Learned estimates of DFT results for known or invented materials (not calculations):

Within ML-r2SCAN+rVV10 with HSE06 band edges, I4/mmm NbPd3(001) on F-43m NbFeSb(100) (remark: this method failed a lab check) is found to have an electron barrier of 0.50 eV.

Sc2SnSb (space group P63/mmc, #194) was studied in ML-PBEsol, where its phonon-limited resistivity at 300 K equals 24.9 μΩ cm.

Rb2NaAlP2 (space group Ibam, #72) was studied in ML-r²SCAN, where its electronic permittivity equals 5.28.

Within ML-r2SCAN with HSE06 band edges, Zr2Si on GaN(10-10) (remark: this method failed a lab check) is found to have an electron barrier of 0.78 eV.

NiIr6Se4 (space group P21212, #18) was studied in ML-r²SCAN, where its shear modulus equals 71 GPa.

As2S3 (space group C2, #5) (carriers: electrons) was studied in ML-HSE06 with spin-orbit coupling where it matters, over all directions, where its mean electron mass equals 0.73 m_e.

Within ML-r2SCAN with HSE06 band edges, magnesium replacing sodium in Cs2NaScF6 (space group Fm-3m, #225) (under the most favorable growth conditions for the defect) (remark: further charges may be stable) is found to have a formation energy with Fermi level in mid gap of -1.78 eV.

Within ML-r²SCAN, Mg2SeS (space group R-3m, #166) (at 300 kelvin) is found to have an isotopically pure lattice thermal conductivity of 5.6 W/(m K).

the (211) GaBa9 surface (space group I-4, #82) was studied in ML-r²SCAN, where its surface energy equals 0.32 J/m2.

Fm-3m SrTe(100) on I-42d CuInS2(101) was studied in ML-r2SCAN+rVV10 with HSE06 band edges, where its valence offset (film less substrate) equals 0.09 eV.

Fm-3m PbSe(110)/Pm-3m NbRh3(110) was studied in ML-r2SCAN+rVV10 (remark: this method failed a lab check), where its work of separation equals 2.77 J/m².

Within ML-r²SCAN, Hf4ZrRh5 (space group P4/mmm, #123) is found to have a predicted band gap of 0.00 eV.

Within ML-r2SCAN+U, BaCo4InO7 (space group P1, #1) (at 300 kelvin) is found to have an isotopically pure lattice thermal conductivity of 2.31 W/(m K).

Re(0001) on SrO(001) (rock salt structure) was studied in ML-r2SCAN+rVV10 with HSE06 band edges, where its electron barrier equals 2.03 eV.

Within ML-r2SCAN+rVV10, TmMgAgSb2 (space group P3m1) is found to have a bulk modulus of 63 GPa.

Mo16TeMn31 (space group Fmm2, #42) was studied in ML-r²SCAN, where its energy of formation equals 0.08 eV/atom.

Cu(BF4)F2 (space group C2/m, #12) was studied in ML-HSE06, where its predicted band gap equals 3.19 eV.

Within ML-r²SCAN, RbGeH3 (space group P21/m) is found to have an energy of formation of -0.19 eV/atom.

Within ML-r2SCAN+rVV10, a neutral cadmium vacancy in Ag2CdSiTe4 (space group I-42m, #121) (Cd-rich) is found to have a defect formation energy of 1.58 eV.

IrOs/a-HfSiO4 was studied in ML-r²SCAN (remark: a learned potential made the glass; this method failed a lab check), where its effective work function equals 4.88 eV.

P2/c Lu2WO6(001) on Fd-3m C(100) was studied in ML-r2SCAN+rVV10 with HSE06 band edges, where its valence offset (film less substrate) equals -2.84 eV.

Within ML-r2SCAN+rVV10, P-6m2 TaN(10-11) on Fm-3m SrO(100), fit 2 (remark: this method failed a lab check) is found to have a work of separation of 1.73 J/m².

Within ML-r2SCAN+U, BaAc2MoO6 (space group P21/c) is found to have an energy of formation of -3.09 eV/atom.

Within ML-r2SCAN+rVV10 with HSE06 band edges, Pm-3m YZn(110) on a Fm-3m K2Te(110) substrate (remark: this method failed a lab check) is found to have an electron barrier of 0.31 eV.